Approximate values from a learned model

ML-r2SCAN+rVV10 with HSE06 band edges run on I4/mcm TiSb2(101) on Ia-3 Lu2O3(110) (remark: this method failed a lab check) finished: electron barrier = 1.80 eV
ML-r2SCAN+rVV10 run on Mg6Se2SO3 [Cc, monoclinic] finished: hole mass = 1.32 m_e
ML-r2SCAN+rVV10 run on Sr2CaAl2As4 [P-1, triclinic] finished: shear modulus = 30.3 GPa
ML-r2SCAN+rVV10 run on ordered Hg0.4Cd0.6Se(0001) [R-3m, rhombohedral] finished: surface energy = 0.35 J/m²
ML-r2SCAN+rVV10 with HSE06 band edges run on α-Al (100)/triclinic Fe3Al2Si3 (001) interface (remark: this method failed a lab check) finished: electron barrier = 0.76 eV
ML-r2SCAN+rVV10 with HSE06 band edges run on monolayer WSSe (Se side down) on HfSiS (remark: this method failed a lab check) finished: electron barrier = 1.48 eV
ML-r2SCANh run on YBi3O6 [R3c, rhombohedral] finished: electronic permittivity = 5.16
an ML model of the study of adsorption in HSE06+D4 (starting from r2SCAN's structures) run on Rh5Bi8(11-1) [P2/m, monoclinic] finished: adsorption energy of Cl by HSE06+D4 = -0.84 eV
ML-r2SCAN0 run on SrSc4Hf5O17 [I-42m] (remark: without LO-TO splitting) finished: top optical phonon = 776 cm⁻¹
ML-r2SCAN run on amorphous P59Pd41 oxide (remark: a learned potential made the glass) finished: static dielectric constant = 9.7
ML-r2SCAN with hybrid band edges run on monolayer WS2 with an a-Hf0.6Ti0.4O1.45N0.36 overlayer (remark: a learned potential made the glass; this method failed a lab check) finished: electron barrier = 0.73 eV
ML-r2SCAN+U run on VIr2O6 [P321, trigonal] finished: shear modulus = 115 GPa
ML-r2SCAN with HSE06 band edges run on SrZn7O8 [Cm], Al on Zn's site, in the growth that favours it most (remark: further charges may be stable) finished: formation energy with Fermi level in mid gap = -1.14 eV
ML-r2SCAN run on amorphous 56.6La2O3–20.4Y2O3–23SiO2 (mol%) (remark: a learned potential made the glass) finished: formation energy = -3.47 eV/atom
ML-HSE06 run on HC6N2O3F9 [P-1, triclinic] finished: estimated band gap = 4.31 eV
ML-HSE06+SOC run on Si0.15625Ge0.84375/Al0.6875Ga0.3125As0.5P0.5 on Si(001) (remark: this method failed a lab check) finished: electron barrier from the first layer into the second = -0.13 eV